Q: What does ML-DFT-r2SCAN give for Co8 Ga1 in I4/mmm?
A: The E_coh is 4.52 eV per atom.

Task: estimate the ML-r2SCAN+rVV10 result for Cd3 Cl2 S2 in Amm2.
Answer: E_coh 2.78 eV per atom

Q: What does ML-DFT-r2SCAN give for Ru1 Sb2 Sc6 in P-62m?
A: The E_coh is 4.74 eV per atom.

Q: What does ML-DFT-r2SCAN give for C4 Ca1 La2 Mn1 in C2/m?
A: The E_coh is 5.70 eV per atom.

Task: estimate the ML-DFT-r2SCAN result for In1 Ir6 Mg2 Nb2 Rh10 in P3m1.
Answer: E_coh 5.93 eV per atom

Q: What does ML-DFT-r2SCAN give for Co22 In2 Nb2 Ni3 Pt3 in Cmcm?
A: The E_coh is 4.82 eV per atom.

Task: estimate the ML-DFT-r2SCAN result for Ta8Co2Mg in C2/m.
Answer: E_coh 6.79 eV per atom

Q: What does ML-DFT-r2SCAN give for Be1 Re1 Ru4 Sr2 in Pmmm?
A: The E_coh is 4.86 eV per atom.

Task: estimate the ML-DFT-r2SCAN result for Zn2 Zr3 in Immm.
Answer: E_coh 4.23 eV per atom

Q: What does ML-DFT-r2SCAN give for Cu9 Na6 O32 P8 in I-42m?
A: The E_coh is 4.77 eV per atom.

Task: estimate the ML-DFT-r2SCAN result for Al1 N1 O8 Si1 Y4 in P21/c.
Answer: E_coh 6.92 eV per atom

Q: What does ML-DFT-r2SCAN give for Ag4 Ge2 W3 in P-62m?
A: The E_coh is 4.51 eV per atom.